Calculated results with some random noise added

Calculations on the first-neighbour pair formed by substitutional Mg on the Sc site and the Mg-on-Sc substitution in cubic Sc2O3 (Ia-3) with approximate HSE06 yield a ε(0/-2) measured down from the conduction band edge of 3.78 eV.
Calculations on Y in place of one Zr atom in monoclinic ZrO2 (P21/c) with approximate HSE06 (remark: the host may rearrange around Y_Zr(+1)) yield a distance of the +1/0 level below the conduction band of 4.72 eV.
With approximate HSE06, we obtain for In vacancy in CuAu-I ordered InGaAs2 (P-4m2) (an ordered alloy) (remark: v_In can rearrange into a lower defect) a CBM-referenced depth of ε(-1/-2) of 0.25 eV.
Calculations on substitutional Sn on the Zn sublattice in zincite (ZnO) with approximate HSE06 (remark: at or just beyond a band edge in HSE06) yield a transition level below conduction band (+1/0) of -0.46 eV.
With approximate HSE06, we obtain for the O_P-Si_In complex in zinc-blende InP (F-43m) a transition level below conduction band (+2/0) of 0.41 eV.
Calculations on the Si monovacancy next to a single As atom replacing Si in zinc-blende SiGe (an ordered alloy) with approximate HSE06 (remark: As_Si–v_Si(-1) can rearrange into a lower defect; As_Si–v_Si(-2) can rearrange into a lower defect) yield a CBM-referenced depth of ε(-1/-2) of 0.6 eV.
With approximate HSE06, we obtain for a nearest-neighbor pair of a Sr_Hf substitution and carbon substituting for oxygen in monoclinic HfO2 a E_C − ε(-3/-4) of 1.18 eV.
With approximate HSE06, we obtain for Zn substituting for Sn and one N atom in place of a host O atom on neighbouring sites in rutile SnO2 (remark: N_O–Zn_Sn(+5) may not be converged) an energy of the +5/+3 transition below the conduction band bottom of 2.83 eV.